Surrogate-model predictions for possibly hypothetical materials:

Calculations on Bi3Na2Ba3Rb (space group Cc) with ML-r2SCAN+rVV10 shifted to the HSE06 gap yield a birefringence (λ = 589 nm) of 0.236.
Calculations on TlFrCl2 (space group R-3m) with ML-r2SCAN+rVV10 shifted to the HSE06 gap yield a birefringence (λ = 589 nm) of 0.0143.